ML-r2SCAN meta-GGA predicts that tetragonal Sr-V-In-Cd compound Sr2V4InCd3 (P-4m2, no. 115) has an interband contribution to ε_2 at 5 eV of 4.67.